| compound | symmetry | method | K/μ |
|---|---|---|---|
| Ru7NiIn16 | Fm-3m | ML-r2SCAN | 2.91 |
| In<sub>2</sub>RuTh<sub>3</sub>TiZr | Pmm2, orthorhombic | ML-r2SCAN | 2.39 |
| NbCr2Ni10SbPt9 | C2/m | ML-r2SCAN | 2.35 |
| CdCsSe<sub>3</sub>Tb | Cmcm, orthorhombic | ML-r²SCAN+rVV10 | 1.51 |
| ordered Ti<sub>0.5</sub>Zr<sub>0.5</sub>C | R-3m, rhombohedral | ML-r2SCAN | 1.37 |
| AlIrZr<sub>4</sub> | I422, tetragonal | ML-r2SCAN | 3.47 |
| AsGa<sub>3</sub>S<sub>3</sub> | Cm, monoclinic | ML-r²SCAN+rVV10 | 1.61 |
| Mg<sub>4</sub>Ni<sub>9</sub>Rh<sub>12</sub>Sc<sub>8</sub> | Cm, monoclinic | ML-r2SCAN | 2.41 |
| Mo<sub>4</sub>Zn<sub>3</sub>Zr | Pnma, orthorhombic | ML-r2SCAN | 2.28 |
| Sr4Zr6InPd2 | P2/m | ML-r2SCAN | 1.99 |
| GaNb<sub>4</sub>Si | P4/mcc, tetragonal | ML-r2SCAN | 1.71 |
| AgLi2Sb | Fm-3m | ML-r2SCAN | 2.49 |
| In<sub>7</sub>Te<sub>12</sub>Tl<sub>3</sub> | P2<sub>1</sub>, monoclinic | ML-r2SCAN | 1.85 |
| La<sub>2</sub>O<sub>12</sub>Te<sub>3</sub> | P-42<sub>1</sub>m, tetragonal | ML-r2SCAN | 2.23 |
| C<sub>2</sub>Fe<sub>2</sub>Ge<sub>5</sub>La<sub>4</sub>Lu<sub>2</sub>Pa | Cm, monoclinic | ML-r2SCAN | 1.74 |
| AuHfIr<sub>2</sub> | P4/mmm, tetragonal | ML-r2SCAN | 2.09 |
| Ag<sub>2</sub>Cs<sub>2</sub>HfTe<sub>4</sub> | I4<sub>1</sub>/amd, tetragonal | ML-r²SCAN+rVV10 | 1.84 |
| MgVZr | P2<sub>1</sub>/m, monoclinic | ML-r2SCAN | 1.99 |
| LaSbTe<sub>6</sub>Ti | P312, trigonal | ML-r2SCAN | 2.44 |
| B<sub>2</sub>Bi<sub>2</sub>O<sub>14</sub>SSnY<sub>2</sub> | Cmmm, orthorhombic | ML-r2SCAN | 2.20 |
| F<sub>7</sub>K<sub>3</sub>Mg<sub>2</sub> | I4/mmm, tetragonal | ML-r2SCAN | 1.76 |
| orthorhombic Al<sub>2</sub>O<sub>12</sub>W<sub>3</sub> | - | ML-r2SCAN | 1.38 |
| Ag<sub>5</sub>AsSe<sub>4</sub> | C2/m, monoclinic | ML-r²SCAN+rVV10 | 3.90 |
| I<sub>5</sub>LiO<sub>5</sub>Sn<sub>3</sub> | P2<sub>1</sub>/c, monoclinic | ML-r2SCAN | 1.70 |
| HfSnTi<sub>4</sub> | P6/mmm, hexagonal | ML-r2SCAN | 1.70 |
| Hf2MnGe2 | C2/m | ML-r2SCAN | 1.65 |
| C<sub>2</sub>TeY<sub>4</sub> | R-3m, rhombohedral | ML-r2SCAN | 1.83 |
| CaLaMnGaSn4 | Cm | ML-r2SCAN | 2.05 |
| AlCuLaPt | R3m, rhombohedral | ML-r2SCAN | 2.79 |
| Cs2ZnGa2H10 | P-1 | ML-r2SCAN | 1.90 |
| CuRuSeSr<sub>2</sub> | P4/mmm, tetragonal | ML-r²SCAN+rVV10 | 2.00 |
| Ir<sub>2</sub>MoO<sub>7</sub>Pd | I4/mmm, tetragonal | ML-r2SCAN | 2.72 |